Rough figures, taken from calculations and perturbed at random

The complex formed by calcium substituting for hafnium and tungsten substituting for hafnium in baddeleyite-type HfO₂ was studied in approximate HSE06 hybrid DFT (remark: the host may rearrange around Ca_Hf(0)), where its binding energy Eb (neutral pair from neutral constituents, isolated defects minus complex) equals 4.9 eV.